Learned estimates of DFT results (not simulated directly).

Formula, Space group, System, Functional, Remark, Result
glassy (Al2O3)0.3(La2O3)0.238(SiO2)0.462, -, -, ML-DFT (r2SCAN), a learned potential made the glass, formation energy E_f -3.29 eV atom⁻¹
CoAsO4, Cmcm, "Co and As on each other's sites, charge: 0", ML-r2SCAN+U, -, E_f (close antisite pair) 2.35 eV
calcium chloride (CaCl2), "Fm-3m, no. 225", "vacancy-mediated Ca self-diffusion, ion charge: 2, path: the easiest", ML-r2SCAN on a learned potential's paths, -, migration barrier 1.25 eV
Ba7SbS5, "Pmma, no. 51", -, ML-r2SCAN+rVV10, -, bulk modulus B 36.8 GPa
Sr4SbAsO, "I4mm, no. 107", "As vacancy defect, under the most favorable growth conditions for the defect", ML-r2SCAN+rVV10 with HSE06 band edges, further charges may be stable, E_form (EF at midgap) 0.10 eV
Os(0001)/ML α-In2Se3 (tetrahedral In down), -, -, ML-r2SCAN+rVV10 with HSE06 band edges, this method failed a lab check, n-type Schottky barrier 0.13 eV
melt-quenched amorphous W47Ni39Al10B4 (at.%), -, -, ML-DFT (r2SCAN), a learned potential made the glass, ΔEf 0.12 eV atom⁻¹
Mg3CuZn2, "Cmmm, no. 65", -, ML-DFT (r2SCAN), -, modulus of rigidity (G) 32.6 GPa